Estimates for ideal, clean interfaces

* Pbcn MgNb2O6(010) with a R-3m PdCoO2(0001) overlayer: estimated r²SCAN+rVV10 (remark: this method failed a lab check: work of separation) ideal work of separation 2.08 J m-2
* I4/mmm TaNi2(001) with a P63/mmc Ti3SiC2(10-12) overlayer: estimated r²SCAN+rVV10 ideal work of separation 4.38 J m-2
* Ce(001)/NbN(001): estimated r²SCAN+rVV10 (remark: this method has passed no lab check, and failed one on pairs that react) ideal work of separation 2.35 J m-2
* P63/mmc Zr3Al3C5(0001) on F-43m InAs(110): estimated r²SCAN+rVV10 (remark: this method failed a lab check: work of separation) ideal work of separation 1.56 J m-2
* I4/mcm Ir3Si(001) on Im-3m W(110): estimated r²SCAN+rVV10 ideal work of separation 6.68 J m-2
* Im-3m Na(100) on P63/mmc LiO(10-10): estimated r²SCAN+rVV10 (remark: this method failed a lab check: work of separation) ideal work of separation 0.65 J m-2
* P42/mnm SnO2(110) on P-3m1 ZrSe2(0001): estimated r²SCAN+rVV10 ideal work of separation 0.32 J m-2
* Fdd2 Ag2O3(110) on Cmc21 Cs2Se3(110): estimated r²SCAN+rVV10 ideal work of separation 1.38 J m-2
* P42/n Zr3Si(110) on R-3 MgTiO3(01-12): estimated r²SCAN+rVV10 (remark: this method failed a lab check: work of separation) ideal work of separation 2.54 J m-2
* I4/mcm Hf2Si(001) on Pm-3m TmIn3(100): estimated r²SCAN+rVV10 ideal work of separation 3.15 J m-2
* P21/m ZrSe3(001) with a F-43m BN(100) overlayer: estimated r²SCAN+rVV10 ideal work of separation 0.47 J m-2
* Immm RbO(001) with a Pa-3 PdAs2(110) overlayer: estimated r²SCAN+rVV10 (remark: this method failed a lab check: work of separation) ideal work of separation 0.44 J m-2
* P42/mnm MoO2(001) with an I4/mcm Fe2B(101) overlayer: estimated r²SCAN+rVV10 ideal work of separation 2.15 J m-2
* Fe(110) on BeO(10−10) (wurtzite structure): estimated r²SCAN+rVV10 (remark: this method failed a lab check: a work of adhesion's change between two substrates) ideal work of separation 1.46 J m-2
* R-3m Bi(0001) with a P4/mbm Ta3B2(110) overlayer: estimated r²SCAN+rVV10 ideal work of separation 2.14 J m-2
* P4/nmm BaHBr(001) with a Pa-3 RuTe2(100) overlayer: estimated r²SCAN+rVV10 ideal work of separation 0.46 J m-2